Output of a DFT surrogate for real and hypothetical materials (not simulated directly).

a-Te-La-O (cation ratio Te:La = 77:23); ML-r²SCAN+rVV10 (remark: a learned potential made the glass); formation energy -1.69 eV/atom
crystalline ReC on amorphous ZrO2; ML-DFT-r2SCAN (remark: a learned potential made the glass; this method failed a lab check); effective work function 4.28 eV
TiIn6Ni (space group C2/m); ML-DFT-r2SCAN; shear modulus 26.2 GPa
Sn5Ru3 (space group P63/mcm), (11-20) surface; ML-DFT-r2SCAN; surface energy 1.06 J/m²
a-Sc-Y-H (23 at.% Y and 10 at.% H, balance Sc, 2.205 g/cc); ML-r²SCAN+rVV10 (remark: a learned potential made the glass); Young's modulus 52.5 GPa
Mg2Cr3NiO12 (space group Pc); ML-DFT-HSE06; formation energy -1.87 eV per atom
MgSeO₃·5H₂O (space group No. 1); ML-DFT-r2SCAN; shear modulus 14.6 GPa
a-Te-In-Se (37 at.% In and 10 at.% Se, balance Te); ML-r²SCAN+rVV10 (remark: a learned potential made the glass); Young's modulus 26.8 GPa